According to ML-r2SCAN, Cu$_3$Mn$_2$P$_3$ [Pm, No. 6] has a bulk modulus of 97 GPa. According to ML-r2SCAN, RhLaCaGe$_2$ [C2/m, No. 12] has a bulk modulus of 71 GPa.